# Predictions of a model fitted to DFT (not calculations)

tetragonal SrSc6Ga13Ir3 (I-4, #82) by ML-r2SCAN => estimated energy gap 0.00 eV